# Values estimated by a neural network (not first-principles results)

1. W5TiIr4 in R3m: ML-r²SCAN R(550 nm) 56 %